Rough figures, taken from calculations and perturbed at random.

We report the approximate HSE06 metastable trap level E$_t$ − E$_v$ (−1/−2) for the N$_\text{O}$–Sc$_\text{Hf}$ pair in ordered Hf$_{0.5}$Zr$_{0.5}$O$_2$ (Pc, No. 7, ordered alloy) as about 2.57 eV.
If you need the energy of segregation from the germanium interior to the interface for interfacial F_i in GaAs/Ge(110) (at a coverage of 1.46 × 10¹⁴ atoms cm⁻²), approximate HSE06 gives -0.34 eV.
For the 2D heterostructure MoTeS/GaS (remark: this method failed a lab check: barrier for holes), the E$_v$(GaS) - E$_v$(MoTeS) expected from approximate r2SCAN+rVV10 with HSE06 band edges is about -0.4 eV.
The predicted binding energy E$_b$ (neutral defects, positive means attraction) for Si on Hf's site next to Ti on Hf's site in monoclinic HfO2 (P21/c), using approximate HSE06, is about 0.6 eV.
